Pt₂SrBa₃O₆ (P3̄m1) was studied in ML-HSE06 hybrid DFT, where its estimated VBM–CBM gap equals 2.75 eV.

crystalline Hf3AlN4 on amorphous Al2O3 with 7 O/nm² between them was studied in ML-r2SCAN meta-GGA (remark: a learned potential made the glass; this method failed a lab check), where its effective work function equals 4.35 eV.